Estimated by a model fitted to DFT

- diamond cubic Si, extra Mn atom between lattice sites adjacent to an extra C atom between lattice sites: ML-predicted HSE06 binding energy in the neutral charge state 2.25 eV
- tetragonal rutile SnO2, Cl on O's site next to N on O's site: ML-estimated HSE06 binding energy when E_F lies at the valence band's top -1.24 eV
- monoclinic ZrO2, 1NN complex of substitutional Ba on the Zr site with the N-on-O substitution: ML-estimated HSE06 binding energy (positive if they attract) (Fermi level at mid-gap) -0.19 eV
- zinc-blende InP in F-43m, Nb on the In sublattice and substitutional P on the In site side by side: estimated HSE06 (remark: shallow levels aren't counted) +4/+3 level below the conduction band minimum 1.27 eV
- β-Ga2O3, single P atom replacing O with a single H interstitial as its nearest neighbour: ML-HSE06 charge-neutral pair binding energy 2.56 eV
- cubic ZnS, As replacing a S atom paired with an O atom occupying a S site: estimated HSE06 (remark: shallow levels aren't counted) (0/-1) level measured from the valence band maximum 0.94 eV
- C in Fd-3m, Lu migration by the interstitial mechanism, diamond-cubic, charge +1: ML-estimated HSE06 diffusion barrier 3.71 eV
- tetragonal SrTiO3, Na_i interstitial beside a Cu_Ti substitution: surrogate HSE06 (remark: shallow levels aren't counted) position of the +1/0 level above the VBM 0.53 eV
- monoclinic HfO2 in P21/c, 1NN complex of the Co interstitial with a single Cr interstitial: ML-estimated HSE06 (remark: shallow levels aren't counted) +3/+2 level, VBM-referenced 2.63 eV
- wurtzite BeO, diffusing Mo interstitials, q = +3: ML-r2SCAN long-range migration barrier 2.17 eV
- cubic BN, substitutional I on the N site next to an interstitial H atom: ML-estimated HSE06 energy gain upon I_N(+2) + H_i(-1) → I_N–H_i(+1) 2.74 eV
- Y3Al5O12 in Ia-3d, S migration by the vacancy mechanism, garnet, on O's site, paired with a vacancy of O, charge +2: ML-predicted r2SCAN migration barrier 1.81 eV
- bulk 2H-WS2, first-neighbour pair formed by the C-on-W substitution and Ba occupying one W site: ML-HSE06 binding energy (positive if they attract) (Ba_W(0) + C_W(0) → Ba_W–C_W(0)) 1.97 eV
- SiC in F-43m, migration of interstitial S, 3C, charge -2: ML-predicted r2SCAN energy barrier for diffusion (excluding formation) 1.81 eV
- InGaZnO4 in P2/m, Li on the Ga site paired with Sc substituting for In, an ordered alloy: estimated HSE06 fixed-charge binding energy (q = +1) 0.14 eV
- zinc-blende GaAs in F-43m, 1NN complex of one Sc atom in place of a host Ga atom with the Mn_Ga substitutional defect: estimated HSE06 energy gain upon Mn_Ga(0) + Sc_Ga(0) → Mn_Ga–Sc_Ga(0) 0.09 eV